compound & method & remark & estimated optical band gap (Tauc) [eV] \\
\hline
amorphous Ti$_{68}$Ge$_{21}$In$_{11}$ alloy & ML-r²SCAN with HSE06's shift & a learned potential made the glass; this method failed a lab check & 2.73 \\
a-Se$_{65}$Ge$_{30}$Sn$_5$ & ML-r²SCAN with HSE06's shift & a learned potential made the glass; this method failed a lab check & 1.40 \\
a-Al$_{0.78}$Mg$_{0.22}$O$_{0.71}$N$_{0.45}$ & ML-r²SCAN with HSE06's shift & a learned potential made the glass; this method failed a lab check & 4.06 \\
a-Te$_{57}$Ge$_{24}$Se$_{19}$ & ML-r²SCAN with HSE06's shift & a learned potential made the glass; this method failed a lab check & 0.76 \\
a-Al$_2$O$_3$-La$_2$O$_3$-HfO$_2$ (27.7 mol% La$_2$O$_3$ and 21.4 mol% HfO$_2$, balance Al$_2$O$_3$) & ML-r²SCAN with HSE06's shift & a learned potential made the glass; this method failed a lab check & 5.89 \\
a-SiO$_2$-CaO-B$_2$O$_3$ (41.6 mol% CaO and 15.6 mol% B$_2$O$_3$, balance SiO$_2$) & ML-r²SCAN with HSE06's shift & a learned potential made the glass; this method failed a lab check & 6.66 \\
amorphous Si48P9S43 & ML-r²SCAN with HSE06's shift & a learned potential made the glass; this method failed a lab check & 2.05 \\
a-Ge$_{0.51}$Ca$_{0.49}$O$_{0.97}$N$_{0.36}$ & ML-r²SCAN with HSE06's shift & a learned potential made the glass; this method failed a lab check & 3.86 \\
a-Y$_2$O$_3$-HfO$_2$-Al$_2$O$_3$ (34.1 mol% Y$_2$O$_3$ and 17.4 mol% Al$_2$O$_3$, balance HfO$_2$) & ML-r²SCAN with HSE06's shift & a learned potential made the glass; this method failed a lab check & 5.62 \\
a-Se$_{47}$As$_{30}$Nb$_{13}$Ag$_{10}$ & ML-r²SCAN with HSE06's shift & a learned potential made the glass; this method failed a lab check & 1.14 \\
amorphous Ge43As13Sn7Te37 & ML-r²SCAN with HSE06's shift & a learned potential made the glass; this method failed a lab check & 0.29 \\
a-Se$_{56}$In$_{26}$Ge$_{18}$ & ML-r²SCAN with HSE06's shift & a learned potential made the glass; this method failed a lab check & 1.08 \\
amorphous SiO$_2$/GeO$_2$/ZrO$_2$-doped Bi$_2$O$_3$ (12.4 mol% SiO$_2$, 8.8 mol% GeO$_2$ and 1.8 mol% ZrO$_2$) & ML-r²SCAN with HSE06's shift & a learned potential made the glass; this method failed a lab check & 3.20 \\
amorphous Sn70In18Si12 oxide & ML-r²SCAN with HSE06's shift & a learned potential made the glass; this method failed a lab check & 2.44 \\
a-Te$_{70}$Se$_{14}$Sb$_9$In$_7$ & ML-r²SCAN with HSE06's shift & a learned potential made the glass; this method failed a lab check & 0.61 \\
a-Te$_{50}$Ti$_{32}$S$_{18}$ & ML-r²SCAN with HSE06's shift & a learned potential made the glass; this method failed a lab check & 1.20 \\
amorphous Zr78Al22 oxide & ML-r²SCAN with HSE06's shift & a learned potential made the glass; this method failed a lab check & 5.19 \\
a-Sn$_{0.52}$Ga$_{0.31}$In$_{0.17}$O$_{1.76}$ & ML-r²SCAN with HSE06's shift & a learned potential made the glass; this method failed a lab check & 2.37 \\
amorphous La$_2$O$_3$/P$_2$O$_5$-doped SiO$_2$ (9.6 mol% La$_2$O$_3$ and 3.4 mol% P$_2$O$_5$) & ML-r²SCAN with HSE06's shift & a learned potential made the glass; this method failed a lab check & 6.66 \\
amorphous Te10As20Se70 & ML-r²SCAN with HSE06's shift & a learned potential made the glass; this method failed a lab check & 1.31 \\
a-SiO$_2$-SrO-Y$_2$O$_3$ (27.5 mol% SrO and 5.8 mol% Y$_2$O$_3$, balance SiO$_2$) & ML-r²SCAN with HSE06's shift & a learned potential made the glass; this method failed a lab check & 6.40 \\
a-Se$_{50}$Mg$_{31}$As$_{19}$ & ML-r²SCAN with HSE06's shift & a learned potential made the glass; this method failed a lab check & 2.26 \\
amorphous Hf83Al11Ba6 oxide & ML-r²SCAN with HSE06's shift & a learned potential made the glass; this method failed a lab check & 5.54 \\
a-HfO$_2$-SrO (34 mol% SrO, balance HfO$_2$) & ML-r²SCAN with HSE06's shift & a learned potential made the glass; this method failed a lab check & 5.49 \\